# A fitted model's guesses for possibly hypothetical materials (not calculations)

compound	space group	functional	lowest plasmon frequency [eV]
AlC2Pd3	No. 123	ML-DFT-r2SCAN	14.4